Estimates from a network trained on simulations for known or invented materials (not calculations).

## tetragonal Nd₄Si₂O₇Se₃ [No. 141]
ML-r2SCAN, with HSE06's ε∞ results
static relative permittivity: 18.0